Estimated by a model fitted to DFT

crystal & space group & system & method & remark & result \\
\hline
HfZrO4 & Pc & vacant zirconium site beside lanthanum substituting for hafnium, an ordered alloy & ML-HSE06 & shallow levels aren't counted & transition level above valence band (-2/-3) 1.91 eV \\
cubic BN & - & single P atom replacing B with a single Ni atom replacing B as its nearest neighbour & estimated HSE06 & shallow levels aren't counted & ε(+1/0) above the valence band maximum 3.67 eV \\
diamond & - & F interstitial paired with H at an interstitial site at nearest-neighbour distance & ML-HSE06 & shallow levels aren't counted & transition level for 0/-1 relative to the VBM 3.65 eV \\
quartz-type germanium dioxide & - & vacancy on the Ge sublattice paired with interstitial vanadium & estimated HSE06 & shallow levels aren't counted & transition level above valence band (-2/-3) 5.01 eV \\
monoclinic HfO2 & P21/c & nearest-neighbour configuration of the Nb_Hf substitutional defect and a single Nb atom replacing Hf & ML-estimated HSE06 & shallow levels aren't counted & ε(+2/+1) above the valence band maximum 3.51 eV \\
hafnon, HfSiO4 & - & Lu on Hf's site next to interstitial Na & ML-predicted HSE06 & shallow levels aren't counted & 0/-2 level, VBM-referenced 6.58 eV \\
diamond cubic Si & Fd-3m & complex of an extra, interstitial Cr atom and an O interstitial & surrogate HSE06 & shallow levels aren't counted & E(+1/0) − E_VBM 1.13 eV \\
germanium & - & Zn substituting for Ge directly beside the Sn-on-Ge substitution & ML-HSE06 & shallow levels aren't counted & position of the -1/-2 level above the VBM 0.18 eV \\
monoclinic ZrO2 & - & substitutional F on the O site with Li substituting for Zr as its nearest neighbour & surrogate HSE06 & shallow levels aren't counted & (+1/0) level measured from the valence band maximum 0.84 eV \\
β-Si3N4 & P63/m & Ge_Si substitution next to zirconium substituting for silicon & ML-estimated HSE06 & shallow levels aren't counted & position of the 0/-2 level above the VBM 4.39 eV \\
sphalerite ZnSe & - & nearest-neighbour pair of Sb substituting for Zn and the Ag_Zn substitutional defect & ML-HSE06 & shallow levels aren't counted & transition level above valence band (0/-1) 2.26 eV \\
zinc-blende InP & - & substitutional As on the In site with an empty P lattice site as its nearest neighbour & surrogate HSE06 & shallow levels aren't counted & +1/0 level relative to the VBM 1.11 eV \\
wurtzite AlN & - & C on the N sublattice in the first coordination shell of one Zn atom in place of a host Al atom & ML-estimated HSE06 & shallow levels aren't counted & position of the 0/-1 level above the VBM 1.46 eV \\
β-Ga2O3 & C2/m & interstitial K and interstitial Cr on neighbouring sites & estimated HSE06 & shallow levels aren't counted & transition level for +2/+1 relative to the VBM 3.35 eV \\